amorphous Nb47Zr44Ba9 oxide / ML-r²SCAN+rVV10 (remark: a learned potential made the glass) / Young's modulus: 92 GPa